Surrogate-model predictions for known or invented materials (not first-principles results)

1. amorphous 30.9Al2O3·56.1HfO2·12.9La2O3: ML-r2SCAN+rVV10 (remark: a learned potential made the glass) density 6.52 g/cm³
2. amorphous 33.8Al2O3·20B2O3·26.2SiO2·20GeO2: ML-r2SCAN+rVV10 (remark: a learned potential made the glass) density 2.79 g/cm³
3. amorphous Ge20Te68Se12: ML-r2SCAN+rVV10 (remark: a learned potential made the glass) density 5.28 g/cm³
4. amorphous 67.6Ta2O5·22.9Al2O3·9.5TiO2: ML-r2SCAN+rVV10 (remark: a learned potential made the glass) density 6.63 g/cm³
5. amorphous Si55Al35B10 oxynitride with 61% N: ML-r2SCAN+rVV10 (remark: a learned potential made the glass) density 2.88 g/cm³
6. amorphous Fe52Au27Mo21: ML-r2SCAN (remark: a learned potential made the glass) density 11.43 g/cm³
7. amorphous Si0.55Al0.45O1.595N0.12: ML-r2SCAN+rVV10 (remark: a learned potential made the glass) density 2.63 g/cm³
8. amorphous Co78Ca13Al9 oxide: ML-r2SCAN+rVV10 (remark: a learned potential made the glass) density 4.94 g/cm³
9. amorphous Fe59Co32B5P4: ML-r2SCAN (remark: a learned potential made the glass) density 7.83 g/cm³
10. amorphous Sb21Se41S38: ML-r2SCAN+rVV10 (remark: a learned potential made the glass) density 4.06 g/cm³
11. amorphous In21Sb25Te54: ML-r2SCAN+rVV10 (remark: a learned potential made the glass) density 5.88 g/cm³
12. amorphous Ge15Sb48Se37: ML-r2SCAN+rVV10 (remark: a learned potential made the glass) density 5.45 g/cm³